Surrogate-model predictions

With surrogate r²SCAN+rVV10, we obtain for AlB2(10-11) on TaB2(10-11) an interfacial work of separation of 3.7 J m-2.
With surrogate r²SCAN+rVV10, we obtain for CuCrO2(1-102) on InGaSb2(100) [zincblende (110)] an interfacial work of separation of 0.6 J m-2.
Calculations on P4/mmm Sr2Nb5O9(001) on Fm-3m LiCl(100) with surrogate r²SCAN+rVV10 (remark: this method failed a lab check: work of separation) yield an interfacial work of separation of 0.85 J m-2.
Calculations on Nb5Se4(100) on MgB2(10-11) with surrogate r²SCAN+rVV10 yield an interfacial work of separation of 0.68 J m-2.
With surrogate r²SCAN+rVV10, we obtain for Zr(0001) on Nb5Ge3(101) an interfacial work of separation of 3.81 J m-2.
Calculations on the interface between Ga(010) and WO3(010) with surrogate r²SCAN+rVV10 (remark: this method failed a lab check: a work of adhesion's change between two substrates) yield an interfacial work of separation of 0.73 J m-2.
With surrogate r²SCAN+rVV10, we obtain for monoclinic MoO2(010) on tetragonal BaTiO3(100) (remark: this method failed a lab check: work of separation) an interfacial work of separation of 1.41 J m-2.
Calculations on Cu(111) on TmMg(100) with surrogate r²SCAN+rVV10 yield an interfacial work of separation of 2.88 J m-2.
With surrogate r²SCAN+rVV10, we obtain for ZrTe(10-10) on BaCO3(101) (remark: this method failed a lab check: work of separation) an interfacial work of separation of 0.28 J m-2.
With surrogate r²SCAN+rVV10, we obtain for Ho(10-10) on ZrSi2(021) an interfacial work of separation of 3.18 J m-2.
Calculations on ZrH2(101) on TiGe2(010) with surrogate r²SCAN+rVV10 yield an interfacial work of separation of 1.92 J m-2.
Calculations on PdTe2(0001) on Na3Sb(0001) with surrogate r²SCAN+rVV10 (remark: this method failed a lab check: work of separation) yield an interfacial work of separation of 0.57 J m-2.
With surrogate r²SCAN+rVV10, we obtain for HfN(100) on hexagonal BN(0001) (remark: this method failed a lab check: work of separation) an interfacial work of separation of 0.46 J m-2.
Calculations on WB2(0001) on SrTa2O6(100) with surrogate r²SCAN+rVV10 (remark: this method failed a lab check: work of separation) yield an interfacial work of separation of 1.68 J m-2.
With surrogate r²SCAN+rVV10, we obtain for I4/mcm Mo5Ge3(110) on I4/mmm Pt2Si(101) an interfacial work of separation of 3.26 J m-2.
With surrogate r²SCAN+rVV10, we obtain for the interface between Sc(0001) and Al-ended Ti3AlC2(0001) (remark: this method has passed no lab check, and failed one on pairs that react) an interfacial work of separation of 3.05 J m-2.
Calculations on Pm-3m HoRh(111) on Pbcm PbO(100) with surrogate r²SCAN+rVV10 (remark: this method failed a lab check: work of separation) yield an interfacial work of separation of 1.18 J m-2.
Calculations on P-3m1 Co2AlSi2(0001) on Fddd TiGe2(010) with surrogate r²SCAN+rVV10 yield an interfacial work of separation of 2.08 J m-2.
Calculations on PdGe(101) on ThNi2(0001) with surrogate r²SCAN+rVV10 yield an interfacial work of separation of 3.49 J m-2.
Calculations on PdCoO2(01-12) on ilmenite-type CaSnO3(01-12) with surrogate r²SCAN+rVV10 (remark: this method failed a lab check: work of separation) yield an interfacial work of separation of 1.39 J m-2.
With surrogate r²SCAN+rVV10, we obtain for MnTe(0001) on InP(110) an interfacial work of separation of 0.42 J m-2.
With surrogate r²SCAN+rVV10, we obtain for Ta2B(001) on SrHfO3(010) (remark: this method failed a lab check: work of separation) an interfacial work of separation of 2.58 J m-2.
Calculations on CuSe2(010) on Si2N2O(110) with surrogate r²SCAN+rVV10 (remark: this method failed a lab check: work of separation) yield an interfacial work of separation of 0.78 J m-2.
With surrogate r²SCAN+rVV10, we obtain for NaCl(100) on PbBi2S4(001) an interfacial work of separation of 0.29 J m-2.
With surrogate r²SCAN+rVV10, we obtain for Mo(110) on RbHoS2(0001) (remark: this method failed a lab check: work of separation) an interfacial work of separation of 0.3 J m-2.
With surrogate r²SCAN+rVV10, we obtain for Cu3Au(110) on V3B4(001) an interfacial work of separation of 3.82 J m-2.
With surrogate r²SCAN+rVV10, we obtain for PrHg(110) on GdNbO4(010) (remark: this method failed a lab check: work of separation) an interfacial work of separation of 1.14 J m-2.
With surrogate r²SCAN+rVV10, we obtain for Nb3Te4(10-10) on SrSn2As2(0001) an interfacial work of separation of 0.72 J m-2.
Calculations on Fm-3m Al(111) on F-43m CuI(111)A with surrogate r²SCAN+rVV10 (remark: this method failed a lab check: work of separation) yield an interfacial work of separation of 0.81 J m-2.
With surrogate r²SCAN+rVV10, we obtain for Na(110) on Cu2SiS3(010) (remark: this method failed a lab check: work of separation) an interfacial work of separation of 1.19 J m-2.
Calculations on β-Co(111) on FeNi(100) with surrogate r²SCAN+rVV10 yield an interfacial work of separation of 4.63 J m-2.
Calculations on the interface between Li(110) and β-silicon nitride-structured Si3N4(10−10) with surrogate r²SCAN+rVV10 (remark: this method failed its lab check) yield an interfacial work of separation of 1.8 J m-2.